Output of a DFT surrogate for real and hypothetical materials:

With ML-r²SCAN, we obtain for HgAl2Te4 [No. 1] a zero-point energy correction of 26.8 meV per atom.
Calculations on KPt2S3 [No. 166] with ML-r2SCAN+rVV10 yield a zero-point energy correction of 38.8 meV per atom.
With ML-r²SCAN, we obtain for NaTlO2 [No. 166] a zero-point energy correction of 45.8 meV per atom.
Calculations on Ba2Ni(BO3)2 [No. 12] with ML-r2SCAN+U yield a zero-point energy correction of 83 meV per atom.
Calculations on Ca5PN5 [No. 57] with ML-r²SCAN yield a zero-point energy correction of 68.1 meV per atom.
Calculations on Ga5P3Se2Te [No. 8] with ML-r²SCAN yield a zero-point energy correction of 37.3 meV per atom.
With ML-r²SCAN, we obtain for V2MoCo [No. 139] a zero-point energy correction of 38.6 meV per atom.
Calculations on CsDyTe2 [R-3m] with ML-r2SCAN+rVV10 yield a zero-point energy correction of 15.8 meV per atom.
With ML-r²SCAN, we obtain for I2PbO4 [I41/a] a zero-point energy correction of 47.7 meV per atom.
With ML-r2SCAN+rVV10, we obtain for tungsten oxytetrafluoride [No. 79] a zero-point energy correction of 64.6 meV per atom.
With ML-r²SCAN, we obtain for Ti3ZnCN [No. 164] a zero-point energy correction of 64.6 meV per atom.
With ML-r²SCAN, we obtain for Sc6Zn2CoCuRu [No. 2] a zero-point energy correction of 30.8 meV per atom.
With ML-r2SCAN+rVV10, we obtain for MgZnTe2 [Pmn21] a zero-point energy correction of 26.8 meV per atom.
Calculations on Ti4TaSe4 [No. 5] with ML-r²SCAN yield a zero-point energy correction of 35.6 meV per atom.
Calculations on NaBeF3 [P212121] with ML-r²SCAN yield a zero-point energy correction of 68.3 meV per atom.
Calculations on KNdS2 [R-3m] with ML-r2SCAN+rVV10 yield a zero-point energy correction of 30.7 meV per atom.
With ML-r²SCAN, we obtain for BaMgHgS3 [No. 63] a zero-point energy correction of 29.7 meV per atom.
With ML-r2SCAN+rVV10, we obtain for Cu3(NO3)2 [No. 2] a zero-point energy correction of 84 meV per atom.
Calculations on Ca5Ta13Te18O12 [No. 49] with ML-r²SCAN yield a zero-point energy correction of 38.2 meV per atom.
With ML-r²SCAN, we obtain for BaGaAsO [No. 186] a zero-point energy correction of 36.9 meV per atom.
Calculations on Ba7SrTi8O24 [I4mm] with ML-r2SCAN+U yield a zero-point energy correction of 58.4 meV per atom.
Calculations on Y2Ni9Ge3W9N3 [No. 160] with ML-r²SCAN yield a zero-point energy correction of 41.8 meV per atom.
Calculations on Cu2Sn [Pnma] with ML-r²SCAN yield a zero-point energy correction of 23.6 meV per atom.
With ML-r²SCAN, we obtain for Ca2YTaO6 [No. 14] a zero-point energy correction of 60.1 meV per atom.
Calculations on Y6Cr4Sn3Rh3O24 [No. 14] with ML-r2SCAN+U yield a zero-point energy correction of 66.4 meV per atom.
Calculations on Cd2AsSbO6 [No. 14] with ML-r2SCAN+U yield a zero-point energy correction of 59.6 meV per atom.
Calculations on AgAsTeS [No. 9] with ML-r²SCAN yield a zero-point energy correction of 24.2 meV per atom.
With ML-r2SCAN+U, we obtain for ordered Ba0.5Sr0.5VO3 [No. 36] a zero-point energy correction of 59.8 meV per atom.
With ML-r2SCAN+rVV10, we obtain for ordered CaSe0.5S0.5 [No. 187] a zero-point energy correction of 33.2 meV per atom.
With ML-r²SCAN, we obtain for Tl8W3O13 [No. 187] a zero-point energy correction of 48.0 meV per atom.
With ML-r²SCAN, we obtain for Sc2CrTe4 [Pnnm] a zero-point energy correction of 24.2 meV per atom.
With ML-r²SCAN, we obtain for sodium chromate [No. 62] a zero-point energy correction of 68.0 meV per atom.